# Values estimated by a neural network for materials that may not exist (not first-principles results)

Calculations on the CuTe/ZnO(0001) interface with ML-r²SCAN yield an interface energy per unit area of 1.08 J/m2.
Calculations on monolayer ZrS2 on Pd(110) with ML-r2SCAN+rVV10 with HSE06 band edges (remark: this method failed a lab check) yield a φ_Bn of 0.61 eV.
With ML-r²SCAN, we obtain for a (100) slab of Sr2AlGeRu2O10 (No. 13) a surface energy per unit area of 1.01 J/m2.
With ML-r2SCAN+rVV10, we obtain for a (131) slab of La5ScP6 (No. 12) a surface energy per unit area of 0.82 J/m2.
With ML-r²SCAN, we obtain for the (11-21) surface of SmNiAs (P-6m2) a work function of 3.45 eV.
With ML-r²SCAN, we obtain for a (211) slab of Cs2ZnO2 (No. 96) a surface energy per unit area of 0.31 J/m2.
With ML-r²SCAN, we obtain for the (310) surface of Ba3Ti6MnCu9As10 (Pm-3n) a work function of 3.60 eV.
With ML-HSE06 + SOC, we obtain for In0.4375Ga0.5625As/AlP0.4375Sb0.5625 on In0.82Al0.18As(001) (remark: this method failed a lab check) a barrier height for holes going from In0.4375Ga0.5625As to AlP0.4375Sb0.5625 of 0.14 eV.
Calculations on In4Sn5Bi (P4/mmm) with ML-r²SCAN yield an electron-phonon resistivity at 300 K of 22.0 μΩ·cm.
With ML-r2SCAN+rVV10 with HSE06 band edges, we obtain for the cubic perovskite-type KTaO3(110)/Co(0001) interface a φ_Bn of -0.26 eV.
With ML-r2SCAN+rVV10, we obtain for Y4N3 (No. 217) a modulus of rigidity of 78 GPa.
Calculations on Na3As (No. 63) with ML-r²SCAN yield an optical dielectric constant of 7.45.